Estimated by a model fitted to DFT

formula, space group, system, theory, result
4H-SiC, -, N_i with charge +1, ML-predicted r2SCAN, diffusion barrier 2.46 eV
ZrO2, P42/nmc, "diffusing Au interstitials carrying total charge +3, tetragonal", ML-predicted r2SCAN, kinetic barrier to long-range diffusion 2.21 eV